Rough figures, taken from calculations and perturbed at random.

In approximate r2SCAN+rVV10 with HSE06 band edges, the φ_Bn associated with P213 CoSi(110) on Pnma SnS(100) (remark: this method failed a lab check: a barrier's change between two metals on one substrate) is 0.8 eV.
Next is the InGaP2(110)–HfMo2 interface (remark: this method failed its lab check), where approximate r2SCAN with HSE06 band edges puts the φ_Bn at 0.8 eV.
In the case of a film of NiS(10-11) (R3m) on NiF2(100) (P42/mnm) (remark: this method failed a lab check: a barrier's change between two metals on one substrate), the φ_Bn from approximate r2SCAN+rVV10 with HSE06 band edges is 2.57 eV.
For a system consisting of Ni(111) on top of PbF2(111), the approximate r2SCAN+rVV10 with HSE06 band edges φ_Bn is about 2.3 eV.
What does approximate r2SCAN+rVV10 with HSE06 band edges give for the φ_Bn of a film of TiAl(110) (P4/mmm) on NaF(100) (Fm-3m) (remark: this method failed a lab check: a barrier's change between two metals on one substrate)? 2.7 eV.
Applied to Ta(110) on MgF2(110) (rutile structure), approximate r2SCAN+rVV10 with HSE06 band edges gives the φ_Bn as about 2.6 eV.
With the approximate r2SCAN+rVV10 with HSE06 band edges functional, the φ_Bn for Cr(110) on top of AlN(11−20) works out to about 2.64 eV.
System: a film of Ti3InN(100) (Pm-3m) on HgCdTe2(001) (P-4m2) [zincblende (100)] (remark: this method failed a lab check: a barrier's change between two metals on one substrate); functional: approximate r2SCAN+rVV10 with HSE06 band edges; φ_Bn: 0.0 eV.
The approximate r2SCAN with HSE06 band edges number for the φ_Bn of the ZnSe(110)–NiSi interface (remark: this method failed a lab check: a barrier's change between two contacts on one III–V crystal; this method failed a lab check: a barrier's change between two nitrides or other such compounds on Si or Ge) is about 0.76 eV.
Note on the a-Al2O3/GaN insulator-semiconductor interface (remark: a learned potential made the glass; this method failed a lab check: barrier for electrons): electron injection barrier with approximate r2SCAN with hybrid band edges is about 2.78 eV.
